Surrogate-model predictions

{"compound": "Ga2O3", "space_group": "C2/m", "system": "interstitial H diffusion, β-phase, charge -1", "method": "ML-predicted r2SCAN", "migration barrier [eV]": 0.96}
{"compound": "monoclinic ZrO2", "space_group": "P21/c", "system": "H_i interstitial beside molybdenum on the zirconium site", "method": "surrogate HSE06", "reaction energy gain for Mo_Zr(+1) + H_i(+1) → Mo_Zr–H_i(+2) [eV]": -0.09}
{"compound": "LaAlO3", "system": "+2 state of interstitial Ge atoms, rhombohedral", "method": "ML-r2SCAN", "activation energy for migration [eV]": 1.39}
{"compound": "2H-MoS2", "space_group": "P63/mmc", "system": "Al on Mo's site next to interstitial Cu", "method": "estimated HSE06", "remark": "shallow levels aren't counted", "thermodynamic charge transition level (0/-1) from the valence band [eV]": 0.06}
{"compound": "SrTiO3", "system": "F_O–V_O pair in charge state +3, tetragonal", "method": "ML-HSE06", "migration barrier [eV]": 0.73}
{"compound": "β-Si3N4", "system": "Se on N's site next to Si on N's site", "method": "ML-HSE06", "remark": "shallow levels aren't counted", "transition level above valence band (+2/0) [eV]": 2.62}
{"compound": "4H-SiC", "system": "Al on C's site next to As on Si's site", "method": "ML-HSE06", "binding energy associated with Al_C(+1) + As_Si(+1) → Al_C–As_Si(+2) [eV]": 0.33}
{"compound": "α-quartz SiO2", "system": "complex of a C_O substitution and tellurium in place of one oxygen atom", "method": "surrogate HSE06", "remark": "shallow levels aren't counted", "transition level above valence band (+3/+2) [eV]": 0.18}
{"compound": "zinc-blende ZnS", "system": "0 state of Te(S) diffusing via V(S)", "method": "surrogate r2SCAN", "migration barrier [eV]": 2.81}
{"compound": "bixbyite In2O3", "system": "Y atom at an interstitial site in charge state +3", "method": "estimated HSE06", "migration barrier [eV]": 1.63}
{"compound": "rutile GeO2", "system": "0 state of the Se_O-V_O pair", "method": "surrogate HSE06", "diffusion barrier [eV]": 3.88}
{"compound": "wurtzite GaN", "system": "F on N's site next to interstitial Cl", "method": "ML-predicted HSE06", "binding energy at E_F = the conduction band's bottom [eV]": 1.66}